Surrogate-model predictions

Calculations on an Al(111)/BaPdS₂(110) stack with ML-r2SCAN+rVV10 (remark: this method failed a lab check: work of separation) yield a work of separation W_sep of 0.7 J/m².
Calculations on Pm-3m YB6(110) on Im-3m Nb(100) with ML-r2SCAN+rVV10 yield a work of separation W_sep of 4.5 J/m².
Calculations on an YP(100)/Zr₅Al₃C(101̄0) stack with ML-r2SCAN+rVV10 yield a work of separation W_sep of 1.8 J/m².
Calculations on a RuAl(111)/CuS(0001) stack with ML-r2SCAN+rVV10 yield a work of separation W_sep of 2.8 J/m².
Calculations on a GaS(0001)/MgB₇(001) stack with ML-r2SCAN+rVV10 yield a work of separation W_sep of 0.4 J/m².
With ML-r2SCAN+rVV10, we obtain for an IrGe(101)/InN(101̄0) stack (remark: this method failed a lab check: work of separation) a work of separation W_sep of 2.1 J/m².
With ML-r2SCAN+rVV10, we obtain for P63/mmc Os(0001) on P6/mmm SrAg5(0001) a work of separation W_sep of 3.1 J/m².
With ML-r2SCAN+rVV10, we obtain for a MoN(101̄0)/Ni₃S₂(101̄1) stack a work of separation W_sep of 2 J/m².
Calculations on a RbHoO₂(101̄4)/ThSiO₄(110) stack with ML-r2SCAN+rVV10 yield a work of separation W_sep of 0.9 J/m².
Calculations on Fd-3m LaMg2(100) on I4/mmm TiAl3(001) with ML-r2SCAN+rVV10 yield a work of separation W_sep of 2.3 J/m².
With ML-r2SCAN+rVV10, we obtain for a NbGa₃(001)/CuAlSe₂(110) stack (remark: this method failed a lab check: work of separation) a work of separation W_sep of 1.3 J/m².
Calculations on a Rh(100)/CoSn₂(110) stack with ML-r2SCAN+rVV10 yield a work of separation W_sep of 3.6 J/m².
Calculations on a Nb₃B₂(100)/TaP(101) stack with ML-r2SCAN+rVV10 yield a work of separation W_sep of 4.8 J/m².
Calculations on Fm-3m K2O(111) on R3m KBrO3(11-20) with ML-r2SCAN+rVV10 yield a work of separation W_sep of 0.5 J/m².
Calculations on a GeAsSe(001)/ScNiSb(110) stack with ML-r2SCAN+rVV10 yield a work of separation W_sep of 0.9 J/m².
Calculations on P63mc BeO(0001)A on P-31m SrSb2O6(11-20) with ML-r2SCAN+rVV10 yield a work of separation W_sep of 2.5 J/m².
Calculations on a Cu(111)/BaWO₄(101) stack with ML-r2SCAN+rVV10 (remark: this method failed a lab check: work of separation) yield a work of separation W_sep of 0.5 J/m².
With ML-r2SCAN+rVV10, we obtain for a NiO(100)/AlO₂H(100) stack a work of separation W_sep of 0.9 J/m².
With ML-r2SCAN+rVV10, we obtain for a Nb(110)/KMgF₃(110) stack (remark: this method failed a lab check: a work of adhesion's change between two substrates) a work of separation W_sep of 0.7 J/m².
With ML-r2SCAN+rVV10, we obtain for a Sm(0001)/YH₂(110) stack a work of separation W_sep of 1.8 J/m².
Calculations on a SrPd₅(101̄0)/ZrB₁₂(110) stack with ML-r2SCAN+rVV10 yield a work of separation W_sep of 3.7 J/m².
Calculations on an Ag₃Sn(001)/CoGe(100) stack with ML-r2SCAN+rVV10 yield a work of separation W_sep of 2 J/m².
With ML-r2SCAN+rVV10, we obtain for P-6m2 WC(10-10) on P63/mmc La(0001) a work of separation W_sep of 3.7 J/m².
With ML-r2SCAN+rVV10, we obtain for a Nb₃S₄(101̄0)/Ta₂C(101̄0) stack a work of separation W_sep of 2.8 J/m².
Calculations on a Pd₂Ge(112̄1)/SrTl(111) stack with ML-r2SCAN+rVV10 yield a work of separation W_sep of 1.9 J/m².
With ML-r2SCAN+rVV10, we obtain for a Sb(0001)/TiC(001) stack (remark: this method has passed no lab check, and failed one on pairs that react) a work of separation W_sep of 0.7 J/m².
Calculations on a ScAl₃(110)/tetragonal BaTiO₃(110) stack with ML-r2SCAN+rVV10 (remark: this method failed a lab check: work of separation) yield a work of separation W_sep of 2 J/m².
Calculations on a NiAl(111)/VN(100) stack with ML-r2SCAN+rVV10 yield a work of separation W_sep of 2.3 J/m².
With ML-r2SCAN+rVV10, we obtain for a Mo₃Ga(111)/NbAs₂(101̄) stack a work of separation W_sep of 3 J/m².
With ML-r2SCAN+rVV10, we obtain for Co(0001) on Al-ended AlB2(0001) (aluminium diboride structure) (remark: this method has passed no lab check, and failed one on pairs that react) a work of separation W_sep of 4.4 J/m².
Calculations on Pmmn RuB2(110) on P-3m1 La2O2S(0001) with ML-r2SCAN+rVV10 (remark: this method failed a lab check: work of separation) yield a work of separation W_sep of 1.5 J/m².
With ML-r2SCAN+rVV10, we obtain for C2/m NbSb2(10-1) on P63/mmc Os(0001) a work of separation W_sep of 2.6 J/m².